Calculated results with some random noise added

4H-SiC (P63mc), C on Si's site next to interstitial F
functional: approximate HSE06
remark: the host may rearrange around C_Si–F_i(+1); C_Si–F_i can rearrange into a lower defect
binding energy for p-type limit, E<sub>F</sub> = E<sub>v</sub> (energy released on pairing): 1.67 eV

wurtzite GaN (P63mc), Mg on Ga's site next to Sc on Ga's site
functional: approximate HSE06
(0/-) acceptor level above the valence band: 0.92 eV

wurtzite zinc monoxide, magnesium substituting for zinc complexed with nitrogen substituting for oxygen
functional: approximate HSE06
remark: the host may rearrange around Mg_Zn–N_O(+3)
(3+/0) transition level above the valence band: 0.4 eV

theta-aluminum(III) oxide (C2/m), gallium substituting for aluminum complexed with nitrogen substituting for oxygen
functional: approximate HSE06
binding energy for (Ga<sub>Al</sub>–N<sub>O</sub>)<sup>3+</sup> formed from Ga<sub>Al</sub><sup>0</sup> + N<sub>O</sub><sup>3+</sup> (energy released on pairing): -0.68 eV

cubic Y2O3 (Ia-3), Ca on Y's site next to interstitial H
functional: approximate HSE06
binding energy for E<sub>F</sub> = E<sub>v</sub> + E<sub>g</sub>/2 (energy released on pairing): 0.14 eV

monoclinic hafnium(IV) oxide, niobium substituting for hafnium complexed with a hydrogen interstitial defect
functional: approximate HSE06
binding energy for (Nb<sub>Hf</sub>–H<sub>i</sub>)<sup>-</sup> formed from Nb<sub>Hf</sub><sup>0</sup> + H<sub>i</sub><sup>-</sup> (energy released on pairing): 0.08 eV

gallium(III) antimonide-I, beryllium substituting for gallium complexed with zinc substituting for gallium
functional: approximate HSE06
binding energy for neutral pair from neutral constituents (energy released on pairing): -0.58 eV

hexagonal lanthanum sesquioxide (P-3m1), yttrium substituting for lanthanum complexed with zirconium substituting for lanthanum
functional: approximate HSE06
binding energy for (Y<sub>La</sub>–Zr<sub>La</sub>)<sup>-</sup> formed from Y<sub>La</sub><sup>0</sup> + Zr<sub>La</sub><sup>-</sup> (energy released on pairing): 0.12 eV

C (Fd-3m), B on C's site next to O on C's site
functional: approximate HSE06
binding energy for (B<sub>C</sub>–O<sub>C</sub>)<sup>+</sup> formed from B<sub>C</sub><sup>-</sup> + O<sub>C</sub><sup>2+</sup> (energy released on pairing): 4.27 eV

HfZrO4 (Pc), Al on Hf's site next to a vacancy of O, an ordered alloy
functional: approximate HSE06
binding energy for (Al<sub>Hf</sub>–v<sub>O</sub>)<sup>-</sup> formed from Al<sub>Hf</sub><sup>-</sup> + v<sub>O</sub><sup>0</sup> (energy released on pairing): 0.2 eV

garnet Y<sub>3</sub>Al<sub>5</sub>O<sub>12</sub>, migration of the tantalum interstitial, +5 charge state
functional: approximate HSE06
remark: In r2SCAN a form with the displaced host atom further from the guest, or the host further rearranged, lies up to 0.5 eV below the lowest compact form
three-dimensional migration energy: 2.22 eV

monoclinic gallium sesquioxide, hafnium substituting for gallium complexed with magnesium substituting for gallium
functional: approximate HSE06
(+/0) donor level above the valence band: 0.88 eV

m-zirconium(IV) oxide, lanthanum substituting for zirconium complexed with a missing oxygen atom
functional: approximate HSE06
binding energy for (La<sub>Zr</sub>–v<sub>O</sub>)<sup>2-</sup> formed from La<sub>Zr</sub><sup>-</sup> + v<sub>O</sub><sup>-</sup> (energy released on pairing): 0.41 eV

quartz (silicon(IV) oxide) (P3<sub>2</sub>21), magnesium substituting for silicon complexed with nitrogen substituting for oxygen
functional: approximate HSE06
remark: Mg_Si–N_O(-3) may not be converged; Mg_Si–N_O can rearrange into a lower defect
(2-/3-) triple acceptor level above the valence band: 5.66 eV

hafnium(IV) silicate (HfSiO<sub>4</sub>) (I4<sub>1</sub>/amd), silicon on the hafnium site complexed with titanium substituting for hafnium
functional: approximate HSE06
binding energy for E<sub>F</sub> = E<sub>v</sub> + E<sub>g</sub>/2 (energy released on pairing): 0.19 eV

wurtzite aluminium nitride (P6<sub>3</sub>mc), carbon substituting for nitrogen complexed with a missing nitrogen atom
functional: approximate HSE06
(2+/+) double donor level above the valence band: 1.3 eV

diamond-cubic Ge (Fd-3m), N on Ge's site next to S on Ge's site
functional: approximate HSE06
binding energy for neutral pair from neutral constituents (energy released on pairing): 1.52 eV

bixbyite In2O3 (Ia-3), N on O's site next to a vacancy of In
functional: approximate HSE06
binding energy for (N<sub>O</sub>–v<sub>In</sub>)<sup>4+</sup> formed from N<sub>O</sub><sup>4+</sup> + v<sub>In</sub><sup>0</sup> (energy released on pairing): 5.42 eV

β-trisilicon tetranitride, migration of the iron interstitial, neutral, unpaired electrons: 2
functional: approximate r2SCAN
migration energy (E<sub>m</sub>) parallel to [0 0 1]: 0.36 eV

InP (F-43m), B migration by the interstitial mechanism, zinc-blende, charge +1
functional: approximate r2SCAN
three-dimensional migration energy: 0.98 eV

AlAs (F-43m), S migration by the interstitial mechanism, zinc-blende, charge 0
functional: approximate r2SCAN
three-dimensional migration energy: 1.07 eV

magnesium monoxide (MgO) (Fm-3m), aluminum substituting for magnesium complexed with sodium substituting for magnesium
functional: approximate HSE06
binding energy for neutral pair from neutral constituents (energy released on pairing): 7.1 eV

cubic calcium difluoride, oxygen substituting for fluorine complexed with oxygen substituting for fluorine
functional: approximate HSE06
remark: the host may rearrange around O_F(+1)
binding energy for (O<sub>F</sub>–O<sub>F</sub>)<sup>2+</sup> formed from O<sub>F</sub><sup>+</sup> + O<sub>F</sub><sup>+</sup> (energy released on pairing): 4.07 eV

zinc blende ZnS, migration of the bromine interstitial, +1 charge state
functional: approximate r2SCAN
three-dimensional migration energy: 0.71 eV

orthorhombic disilicon dinitride oxide, migration of the C<sub>N</sub>–v<sub>N</sub> pair, neutral
functional: approximate r2SCAN
migration energy (E<sub>m</sub>) parallel to [0 0 1]: 5.13 eV

alpha-SnO (P4/nmm), N on O's site next to N on O's site
functional: approximate HSE06
binding energy for n-type limit, E<sub>F</sub> = E<sub>c</sub> (energy released on pairing): 0.24 eV

α-quartz GeO2 (P3121), Al on Ge's site next to Si on Ge's site
functional: approximate HSE06
binding energy for neutral pair from neutral constituents (energy released on pairing): -0.49 eV

zinc blende ZnTe, migration of the oxygen interstitial, -2 charge state
functional: approximate r2SCAN
three-dimensional migration energy: 1.64 eV

elemental silicon-I, substitutional gold complexed with substitutional carbon
functional: approximate HSE06
remark: at or just beyond a band edge in HSE06
(-/2-) double acceptor level above the valence band: 1.16 eV

rutile (titanium(IV) oxide), aluminum substituting for titanium complexed with a missing oxygen atom
functional: approximate HSE06
remark: sensitive to the host's soft mode
binding energy for (Al<sub>Ti</sub>–v<sub>O</sub>)<sup>0</sup> formed from Al<sub>Ti</sub><sup>-</sup> + v<sub>O</sub><sup>+</sup> (energy released on pairing): 0.23 eV

bixbyite scandium sesquioxide, migration of the F<sub>O</sub>–v<sub>O</sub> pair, +3 charge state
functional: approximate HSE06
remark: The guest and the vacancy have formal charges of one sign, so they may repel, and be kept together only by the definition
three-dimensional migration energy: 1.08 eV

hexagonal boron nitride, nitrogen on the boron site complexed with silicon substituting for boron
functional: approximate HSE06
binding energy for (N<sub>B</sub>–Si<sub>B</sub>)<sup>+</sup> formed from N<sub>B</sub><sup>0</sup> + Si<sub>B</sub><sup>+</sup> (energy released on pairing): -0.42 eV